C4H6BaN3 (space group I-42d), N vacancy by ML-hybrid DFT (HSE06) (remark: further charges may be stable) → transition level ε(0/+1) measured from the VBM 2.1 eV
P6422 TaSi2(10-11)/Cmcm ZrSi2(021) by ML-r2SCAN+rVV10 (remark: this method failed a lab check) → work of separation (WoS) 2.8 J/m2
titanium zinc boride (Ti3ZnB4) (space group Pmmm) by ML-hybrid DFT (HSE06) → estimated E_g 0.0 eV
FeAsP (space group P21/c), interstitial Fe, in the growth that favours it most by ML-r2SCAN+rVV10 with HSE06 band edges (remark: further charges may be stable) → E_form (E_F at midgap) 3.0 eV